Machine-learning estimates, not calculations

[ML-estimated HSE06] anatase TiO2 (space group I41/amd), diffusion of the Fe(Ti)-V(Ti) complex, neutral charge state: migration barrier = 2.36 eV
[ML-predicted r²SCAN] bulk 2H-MoS2 (space group P63/mmc), migration of the rhenium interstitial, 1+ charge state: migration barrier = 1.51 eV